These calculated values have been blurred a little, so none is exact

GeO2 (P42/mnm), F_O + V_O complex carrying total charge +1, rutile | approximate r2SCAN | migration barrier (in all three dimensions) 4.11 eV